Estimates from a network trained on simulations for materials that may not exist (not first-principles results).

ML-r2SCAN shifted to the HSE06 gap gives SrTiO3 [I4/m] a n∞ of 2.1.
ML-r2SCAN shifted to the HSE06 gap predicts that Ba5LaBiO11 [C2/c] has a n∞ of 2.0.
ML-r2SCAN shifted to the HSE06 gap predicts that SiO(SO4) [C2/c] has a n∞ of 1.6.
ML-r2SCAN shifted to the HSE06 gap gives Ca3USc2P6 [C2/m] a n∞ of 3.4.
ML-r2SCAN+rVV10 shifted to the HSE06 gap predicts that RbNaI2 [R-3m] has a n∞ of 1.8.
ML-r2SCAN+U shifted to the HSE06 gap predicts that Li2NiGaF7 [Imma] has a n∞ of 1.44.
ML-r2SCAN+U shifted to the HSE06 gap predicts that Cs3Ni2CoF9 [R-3m] has a n∞ of 1.57.
ML-r2SCAN+rVV10 shifted to the HSE06 gap predicts that Ga4GeP2Se [I-42m] has a n∞ of 3.2.
ML-r2SCAN+rVV10 shifted to the HSE06 gap gives SrRh2SnBr6 [R3] a n∞ of 2.5.
ML-r2SCAN+U shifted to the HSE06 gap gives BaV(BO3)2 [R-3] a n∞ of 2.0.
ML-r2SCAN shifted to the HSE06 gap gives Rb3TeF7 [Cm] a n∞ of 1.52.
ML-r2SCAN shifted to the HSE06 gap+SOC gives Sr2Tl2SeO2 [P-1] a n∞ of 2.6.
ML-r2SCAN+rVV10 shifted to the HSE06 gap gives Na4MgP2 [R-3m] a n∞ of 2.4.
ML-r2SCAN+rVV10 shifted to the HSE06 gap gives FrLi2As [Pmmn] a n∞ of 2.5.
ML-r2SCAN+rVV10 shifted to the HSE06 gap gives C26H22Br2N2O2 [P-1] a n∞ of 1.9.
ML-r2SCAN+rVV10 shifted to the HSE06 gap predicts that Sb(TeO3)F [Pnma] has a n∞ of 2.0.